Throughout this document, values are a machine-learned model's estimates of what the named functional would produce, not calculations or measurements. Some random noise has been added.

Within the ML-r2SCAN approximation, the best-site segregation energy (interface minus semiconductor interior) for an interstitial O atom at the boundary between Si(110) and a film of Mo3Ga (remark: an idealized interface) takes the value -0.1 eV.
For the dopant segregation energy (best interface site relative to the semiconductor interior, negative if the interface is preferred) for an interface between Pt2Si and SiGe(001) containing the Cl_i defect (remark: an idealized interface), the ML-r2SCAN value is -2.61 eV.
This section concerns the TiCr2/Si(111) interface with interstitial vanadium (remark: an idealized interface), whose dopant segregation energy in ML-r2SCAN is about -2.5 eV.
For the Sb-on-Si substitution located at the SiGe(110)/Na boundary (remark: an idealized interface), ML-r2SCAN gives the segregation energy (energy change on moving the dopant from inside the semiconductor to its most stable interface site) as -1.45 eV.
If you need the interface segregation energy (lowest-energy interface site minus semiconductor bulk site) for the TaRu/Si(111) interface with the As-on-Si substitution (remark: an idealized interface), ML-r2SCAN gives -0.9 eV.
Evaluating the interface segregation energy (referenced to the dopant inside the semiconductor, negative if the best interface site attracts it) for the HfZn2/Si(001) heterointerface hosting interstitial Li (remark: an idealized interface) with ML-r2SCAN gives -0.3 eV.
What does ML-r2SCAN give for the interface segregation energy of an extra S atom between lattice sites at the interface that Ge(001) forms with Zn (remark: an idealized interface)? -2.9 eV.
The ML-r2SCAN result for the interface segregation energy (referenced to the dopant inside the semiconductor, negative if the best interface site attracts it) of Pt at an interstitial site located at the Si(001)/BaSi boundary (remark: an idealized interface) is -3.3 eV.
In this work, the interfacial segregation energy for Al at an interstitial site at the interface between Cr3Ge and SiGe(001) (remark: an idealized interface) at the ML-r2SCAN level is -2.9 eV.
According to ML-r2SCAN, the segregation energy (negative when the best interface site is more stable than a site inside the semiconductor) for the Fe_i defect where CuAl meets Si(111) (remark: an idealized interface) equals -2.5 eV.
[ML-r2SCAN] The segregation energy for interstitial vanadium located at the Si(001)/WSi2 boundary (remark: an idealized interface) is -2.1 eV.
Note that the ML-r2SCAN segregation energy (negative when the best interface site is more stable than a site inside the semiconductor) for an interstitial Zr atom at the interface of Ge(110) with an overlayer of Co (remark: an idealized interface) is -3.2 eV.
For the energy of segregation (dopant at the optimal interface site minus dopant in the semiconductor) of the V3Si/Si(110) interface with a substitutional As atom (remark: an idealized interface), ML-r2SCAN yields -0.73 eV.
